Formula, Space group, System, Method, Remark, Result
La2O3, Ia-3, Sn on La's site, "an ML model of the study of a defect (r2SCAN, against HSE06's band edges)", further charges may be stable, "defect's formation energy in mid-gap, under the growth that favours it 0.94 eV"
amorphous Al2O3-HfO2-MgO-TiO2 (molar ratio 32.5:41.1:22.5:4), -, -, ML-r2SCAN+rVV10, a learned potential made the glass, formation energy -3.37 eV/atom
amorphous Sb82Ge18, -, -, ML-r2SCAN meta-GGA, a learned potential made the glass, static dielectric constant 33.2
Fe(110)/ML GaS contact, -, -, ML-r2SCAN+rVV10, -, unrelaxed work of separation 1.14 J/m²
F-43m BeSe(110)/Fm-3m CaF2(110) heterojunction, -, -, ML-r2SCAN+rVV10 with HSE06 band edges, -, valence offset (film less substrate) 5.29 eV
Ra2In6Ni2Ru3O20, P21/m, Co on Ra's site, ML-HSE06 hybrid DFT, further charges may be stable, transition level above valence band (+1/0) 0.49 eV
two-layer GeI2, -, -, ML-r2SCAN+rVV10, this method failed a lab check, work of separation 0.202 J/m²
Fe(110) on Na2O(111) (antifluorite structure), -, -, ML-r2SCAN+rVV10 with HSE06 band edges, -, electron barrier 2.42 eV
ErSeF, Pnma, -, ML-HSE06 hybrid DFT, 4f levels left out, estimated band gap 3.46 eV
EuFe2As2, I4/mmm, "neutral As vacancy, As-rich", ML-r2SCAN meta-GGA, -, defect formation energy 3.09 eV
ordered Ga0.75In0.25P, Pmn21, -, ML-HSEsol, -, static permittivity 11.2
Ta2AgLaO7, P4122, -, ML-r2SCAN meta-GGA, -, hole mass 6.3 m_e
RbNaGeF6, P312, -, ML-r2SCAN meta-GGA, -, estimated band gap 7.03 eV
I41/amd YSi2(103)/C2/c Y2SiO5(10-1) contact, -, -, ML-r2SCAN+rVV10 with HSE06 band edges, this method failed a lab check, electron barrier 2.11 eV
TiN(001) on BaWO4(001) (scheelite structure), -, -, ML-r2SCAN+rVV10 with HSE06 band edges, -, electron barrier 1.02 eV
BaAlAsO, Cmcm, -, ML-r2SCAN meta-GGA, -, estimated band gap 1.27 eV
NdOs2O6, P-31m, -, ML-r2SCAN meta-GGA, -, plasma frequency 1.04 eV
zircon-type thorium germanate, -, "V_Th defect, under the most favorable growth conditions for the defect", ML-r2SCAN with HSE06 band edges, further charges may be stable, formation energy with Fermi level in mid gap 4.78 eV
amorphous K0.5B0.5O0.93N0.05, -, -, ML-r2SCAN+rVV10, a learned potential made the glass, formation energy -2.33 eV/atom
TiAl3 on GaSb(001), -, -, ML-r2SCAN with HSE06 band edges, this method failed a lab check, electron barrier 0.34 eV
"amorphous Al2O3-CaO (36.1 mol% CaO, balance Al2O3)", -, -, ML-r2SCAN+rVV10, a learned potential made the glass, formation energy -3.27 eV/atom
P-4m2 Si3Ge(110) [diamond structure (100)]/P21/c La2Si2O7(011) heterojunction, -, -, ML-r2SCAN+rVV10 with HSE06 band edges, -, valence offset (film less substrate) 3.20 eV
Y(10-10)/ML Bi2Te3 contact, -, -, ML-r2SCAN+rVV10, -, unrelaxed work of separation 4.31 J/m²
BaNbAlVO7, I41/a, -, ML-r2SCAN+U, -, energy of formation -3.04 eV/atom